Properties predicted by machine learning for possibly hypothetical materials:

Within ML-r2SCAN+rVV10, MgSi2B12 [Pbcm, orthorhombic] is found to have a K0 of 179 GPa.
The (0001) surface of HgSb2O6 [P-31m, trigonal] was studied in ML-r²SCAN, where its IP equals 7.6 eV.